Machine-learning estimates, not calculations

At the ML-predicted r2SCAN+rVV10 level, a cubic HfN(100)/orthorhombic Ca2SnO4(010) stack (remark: this method failed a lab check: work of separation) shows a work per unit area to separate the interface into two free surfaces of 2.72 J/m^2.